| formula | symmetry | system | functional | remark | result |
|---|---|---|---|---|---|
| Sr3InO2 (strontium indium oxide) | No. 164 | - | ML-r2SCAN meta-GGA | - | formation energy -2.07 eV/atom |
| Sr6Y23Sb | Fm-3m | - | ML-r2SCAN, quasi-harmonic to first order | - | mean linear thermal expansion at 300 K by r2SCAN 11.3 10⁻⁶/K |
| C6H8O2N3Cl | P-1 | - | ML-HSE06 hybrid DFT | - | predicted band gap 3.95 eV |
| Sb(0001) on LaGaO3(100) (orthorhombic perovskite structure) | - | - | ML-r2SCAN+rVV10 | this method failed a lab check | work of separation 0.42 J/m² |
| ML InSe/Mo(110) | - | - | ML-r2SCAN+rVV10 | - | unrelaxed work of separation 4.13 J/m² |
| RbHSO4 | Fdd2 | - | ML-r2SCAN meta-GGA | - | electronic permittivity by r2SCAN 2.19 |
| La2B2C3 | No. 12 | - | ML-r2SCAN meta-GGA | - | predicted band gap 0.00 eV |
| PrScO3 (praseodymium scandium oxide) | No. 15 | oxygen diffusion via vacancies, ion charge: -2, path: the easiest | ML-HSE06 on a learned potential's paths | - | migration barrier 0.50 eV |
| Eu2TeSe2 | No. 43 | - | ML-r2SCAN+rVV10 | - | bulk modulus 40.4 GPa |
| K4Nb15O24 (potassium niobium oxide) | No. 160 | (11-20) slab | ML-r2SCAN meta-GGA | - | surface energy 1.18 J/m2 |
| Sr2TiVO6 (strontium titanium vanadium oxide) | No. 2 | - | ML-r2SCAN+U | - | hole mass 4.4 m_e |
| ML WSe2 with an amorphous B0.6Ti0.4O1.46N0.16 overlayer | - | - | ML-r2SCAN with hybrid band edges | a learned potential made the glass; this method failed a lab check | electron barrier 0.25 eV |
| amorphous Ti34Ta29Zr22Cu15 oxide | - | - | ML-r2SCAN meta-GGA | a learned potential made the glass | static dielectric constant 23.0 |
| SnPoS | No. 14 | vacancy on the polonium sublattice | ML-HSE06 hybrid DFT | further charges may be stable | transition level above valence band (0/-1) 0.72 eV |
| Ca2AuIr4Si3 (calcium gold iridium silicide) | No. 115 | paired Si-on-Ir and Ir-on-Si antisites, charge: 0 | ML-r2SCAN meta-GGA | - | energy to exchange two nearby atoms 1.60 eV |
| amorphous Ge71Mg29 oxynitride with 86% N | - | - | ML-r2SCAN+rVV10 | a learned potential made the glass | formation energy -0.80 eV/atom |
| Mg2Bi6Te4As3P | No. 166 | - | ML-r2SCAN+rVV10 | - | predicted band gap 0.00 eV |
| Ba2Ta2O7 (barium tantalum oxide) | No. 12 | chlorine incorporated on the oxygen sublattice | ML-HSE06 hybrid DFT | further charges may be stable | transition level above valence band (0/-1) 5.20 eV |
| CuGaPbSe4 (copper gallium lead selenide) | No. 82 | neutral vacancy on the selenium sublattice, at the Se-rich extreme | ML-r2SCAN meta-GGA | - | formation energy 1.32 eV |
| Ce5C6Br3 | No. 12 | - | ML-r2SCAN+D4 | - | bulk modulus 49.2 GPa |
| Er deposited on c-BN(001) | - | - | ML-r2SCAN with HSE06 band edges | this method failed a lab check; 4f levels left out | electron barrier 3.45 eV |
| BaO(100)/AlNbO4(001), coincidence cell 2 | - | - | ML-r2SCAN+rVV10 | this method failed a lab check | work of separation 0.77 J/m² |
| Mg2Al15Sb3Pd36Rh24 | Im-3 | - | ML-r2SCAN meta-GGA | - | bulk modulus 192 GPa |
| MnPS3(001) contacted by Pb(111) | - | - | ML-r2SCAN+rVV10 with HSE06 band edges | this method failed a lab check | electron barrier 0.48 eV |
| amorphous HfO2/crystalline VWC2 interface | - | - | ML-r2SCAN meta-GGA | a learned potential made the glass | unrelaxed work of separation 1.37 J/m² |
| MgHg2CdTe4 (magnesium mercury cadmium telluride) | No. 121 | lithium incorporated on the magnesium sublattice, under the most favorable growth conditions for the defect | ML-r2SCAN+rVV10 with HSE06 band edges | further charges may be stable | formation energy with Fermi level in mid gap 0.26 eV |
| Y5HfRe3Si6 (yttrium hafnium rhenium silicide) | No. 44 | - | ML-r2SCAN meta-GGA | - | formation energy -0.74 eV/atom |
| BaOsF6 (barium osmium fluoride) | No. 2 | - | ML-r2SCAN meta-GGA | - | predicted band gap 0.65 eV |
| Mg3BeCd2S6 (magnesium beryllium cadmium sulfide) | No. 5 | - | ML-r2SCAN+rVV10 | - | mean lattice thermal conductivity with one isotope of each element at 300 K by the Boltzmann equation in r2SCAN 7.2 W/(m K) |
| β-(AlxGa1−x)2O3 (x = 0.75)–β-Al0.75In0.5Ga0.75O3 heterointerface, coherently strained to (−201)-oriented β-Al0.5Ga1.5O3 | - | - | an ML model of a dielectric-dependent hybrid+SOC | this method failed a lab check | hole barrier from the first layer into the second -0.71 eV |
| Ta2O5(100) contacted by PdTe(10-10) | - | - | ML-r2SCAN+rVV10 with HSE06 band edges | this method failed a lab check | electron barrier 1.11 eV |
| Y3Zr2Zn9 | Immm | (031) surface | ML-r2SCAN meta-GGA | - | work function 3.68 eV |